Estimates for ideal, clean interfaces

[estimated r2SCAN+rVV10] NbIr3 (110) on top of Nb (110): work of separation = 5.74 J/m²
[estimated r2SCAN+rVV10] HfRu (110) on top of Na2Se (111) (remark: this method failed a lab check: work of separation): work of separation = 0.66 J/m²
[estimated r2SCAN+rVV10] Sr2Ru3O10 (100) on top of ZrSe2 (0001) (remark: this method failed a lab check: work of separation): work of separation = 0.39 J/m²
[estimated r2SCAN+rVV10] AlTi4N3 (0001) on top of MgTe (10-10) (remark: this method failed a lab check: work of separation): work of separation = 1.76 J/m²
[estimated r2SCAN+rVV10] YSi (111) on top of Al4C3 (0001) (remark: this method failed a lab check: work of separation): work of separation = 1.11 J/m²
[estimated r2SCAN+rVV10] K2PdCl6 (111) on top of BAs (111)B: work of separation = 1.19 J/m²
[estimated r2SCAN+rVV10] NiSb2 (101) on top of BeO (11-20) (remark: this method failed a lab check: work of separation): work of separation = 0.36 J/m²
[estimated r2SCAN+rVV10] IrSi (011) on top of PtTe2 (0001): work of separation = 1.02 J/m²
[estimated r2SCAN+rVV10] Nb3Te (111) on top of Mg2Si (111) (remark: this method failed a lab check: work of separation): work of separation = 2.55 J/m²
[estimated r2SCAN+rVV10] Tc (0001) on top of SbI3 (01-12) (remark: this method failed a lab check: work of separation): work of separation = 2.03 J/m²
[estimated r2SCAN+rVV10] WN (0001) on top of NbTe2 (20-1): work of separation = 1.89 J/m²
[estimated r2SCAN+rVV10] NiB (010) on top of cubic HfO2 (110) (remark: this method failed a lab check: work of separation): work of separation = 0.98 J/m²
[estimated r2SCAN+rVV10] ErSb (100) on top of Ta3AlC2 (0001): work of separation = 2.51 J/m²
[estimated r2SCAN+rVV10] VIr3 (100) on top of Re (10-11): work of separation = 6.95 J/m²
[estimated r2SCAN+rVV10] Ti (10-10) on top of Ba3SnO (111): work of separation = 2.25 J/m²
[estimated r2SCAN+rVV10] cubic TaN (100) on top of Ba2In2O5 (100) (remark: this method failed a lab check: work of separation): work of separation = 2.6 J/m²
[estimated r2SCAN+rVV10] Im-3m Fe(100) on Pca21 ZrO2(110) (remark: this method failed a lab check: work of separation): work of separation = 1.67 J/m²
[estimated r2SCAN+rVV10] Hf2Ge (101) on top of SrAs (10-10) (remark: this method failed a lab check: work of separation): work of separation = 1.66 J/m²
[estimated r2SCAN+rVV10] DyH2 (111) on top of TiAl (101): work of separation = 1.99 J/m²
[estimated r2SCAN+rVV10] BaMoO3 (111) on top of MgMoN2 (0001) (remark: this method failed a lab check: work of separation): work of separation = 3.22 J/m²
[estimated r2SCAN+rVV10] BaNb4O6 (001) on top of Ag (111): work of separation = 1.14 J/m²
[estimated r2SCAN+rVV10] ZrSiSe (001) on top of AgBr (100) (remark: this method failed a lab check: work of separation): work of separation = 0.39 J/m²
[estimated r2SCAN+rVV10] fcc Co (100) on top of KHgF3 (100) (remark: this method failed a lab check: work of separation): work of separation = 2.4 J/m²
[estimated r2SCAN+rVV10] TiSi2 (021) (Cmcm) on top of Pa (101): work of separation = 3.42 J/m²
[estimated r2SCAN+rVV10] I-4 Ti3Ge(110) on Pm-3m ErMg(110): work of separation = 2.47 J/m²
[estimated r2SCAN+rVV10] Zr3Si (100) on top of Al (100): work of separation = 3.15 J/m²
[estimated r2SCAN+rVV10] P-6m2 MoC(10-10) on P4/nmm AgLaOS(001) (remark: this method failed a lab check: work of separation): work of separation = 1.9 J/m²
[estimated r2SCAN+rVV10] NaNO3 (0001) on top of AgCoO2 (0001): work of separation = 0.52 J/m²
[estimated r2SCAN+rVV10] Rh2P (111) on top of PaAs2 (001): work of separation = 2.15 J/m²
[estimated r2SCAN+rVV10] ScB2 (10-11) on top of Y2SiO5 (10-1) (remark: this method failed a lab check: work of separation): work of separation = 1.62 J/m²
[estimated r2SCAN+rVV10] YGe3 (021) on top of Nb6C5 (11-1): work of separation = 2.8 J/m²
[estimated r2SCAN+rVV10] Ta2Ni (110) on top of CsAu (110) (remark: this method failed a lab check: work of separation): work of separation = 1.82 J/m²